Surrogate-model predictions

| crystal | method | remark | interfacial work of separation [J/m^2] |
|---|---|---|---|
| I4/mmm Mn2Au(001)/Fm-3m Na2S(111) | surrogate r²SCAN+rVV10 | this method failed a lab check: work of separation | 0.7 |
| P6/mmm YB2(11-20)/R-3c LaCuO3(01-12) | surrogate r²SCAN+rVV10 | - | 5.8 |
| Pnma HfSi(001) on Pm-3m LaCd(110) | surrogate r²SCAN+rVV10 | - | 2.2 |
| Cmcm BaPd(010)/I4/m Nb5Te4(110) | surrogate r²SCAN+rVV10 | - | 0.8 |
| Pnma CaZrO3(001)/P4/nmm BiOI(001) | surrogate r²SCAN+rVV10 | - | 0.4 |
| P-6m2 LiPd(10-10)/R-3m RbSmSe2(10-11) | surrogate r²SCAN+rVV10 | this method failed a lab check: work of separation | 1 |
| I4_1/amd Mo2N(101)/P6_3/mmc Cr2AlC(0001) | surrogate r²SCAN+rVV10 | - | 5.3 |
| P6_3/mmc Re(10-10)/Fm-3m CdF2(110) | surrogate r²SCAN+rVV10 | this method failed a lab check: work of separation | 1.6 |
| I4/mmm Bi2O2Se(101) on Imma Zn2SnO4(001) [spinel (100)] | surrogate r²SCAN+rVV10 | - | 1.1 |
| Pnnm FeSe2(010)/Pmc2_1 AlInN2(010) [wurtzite (10-10)] | surrogate r²SCAN+rVV10 | - | 0.8 |
| Fm-3m Ag(110)/Fm-3m Pd(100) | surrogate r²SCAN+rVV10 | - | 3.1 |
| P2_1/c As2S3(010)/P4/nmm BiOI(001) | surrogate r²SCAN+rVV10 | - | 0.2 |
| Fm-3m YH2(111) on P-3m1 BaMg2As2(0001) | surrogate r²SCAN+rVV10 | this method failed a lab check: work of separation | 0.8 |
| I-42d CuInSe2(110) on F-43m LiAlSi(110) | surrogate r²SCAN+rVV10 | - | 1.5 |
| P6_3/mmc V2AlC(0001)/Fm-3m Pt(100) | surrogate r²SCAN+rVV10 | - | 6.4 |
| R3m Sb2TeSe2(0001)/C2/m Ca3V2O8(100) | surrogate r²SCAN+rVV10 | - | 0.3 |
| Imma BaAg2(011)/Im-3m Na(100) | surrogate r²SCAN+rVV10 | - | 0.6 |
| Pm-3m LaSn3(111) on P-3m1 Ge2Sb2Te5(0001) | surrogate r²SCAN+rVV10 | this method failed a lab check: work of separation | 0.6 |
| P6_3/mmc Re(10-10)/I4/mmm ZrAl3(001) | surrogate r²SCAN+rVV10 | - | 4.6 |
| P6_3/mmc Dy(0001)/Pm-3n V3Sb(110) | surrogate r²SCAN+rVV10 | - | 3.5 |
| P63/mcm Hf5Ge3(0001) on R-3m Ba2PCl(01-12) | surrogate r²SCAN+rVV10 | this method failed a lab check: work of separation | 1.2 |
| P21/c MoO2(10-1) on I4/mcm TiSb2(110) | surrogate r²SCAN+rVV10 | - | 2.3 |
| Imm2 Cu2GeTe3(010)/Fm-3m TiC(100) | surrogate r²SCAN+rVV10 | - | 1 |
| I-43d Y2C3(100) on Im-3m Ta(100) | surrogate r²SCAN+rVV10 | - | 3 |
| P2_1/c Ca3WO6(10-1)/P2_1/c LaTaO4(100) | surrogate r²SCAN+rVV10 | - | 1.2 |
| P6/mmm LaCu2(10-11)/R-3m Bi2Se3(0001) | surrogate r²SCAN+rVV10 | this method failed a lab check: work of separation | 1.4 |
| P6/mmm MgB2(10-11)/P6/mmm YCu5(0001) | surrogate r²SCAN+rVV10 | - | 2.8 |
| Pm-3m LaPb3(100)/P2/c ScTaO4(010) | surrogate r²SCAN+rVV10 | this method failed a lab check: work of separation | 1.2 |
| F-43m GaSb(110) on I-42d CdSnAs2(110) | surrogate r²SCAN+rVV10 | - | 1.4 |
| Pm-3m BaMoO3(111)/P4_2/mnm TaO2(100) | surrogate r²SCAN+rVV10 | - | 2.3 |
| P-3m1 La2O3(0001) on Pnma SrY2O4(100) | surrogate r²SCAN+rVV10 | - | 1.1 |
| Fm-3m NiSi2(111) on Fm-3m PbS(111) | surrogate r²SCAN+rVV10 | this method failed a lab check: work of separation | 0.5 |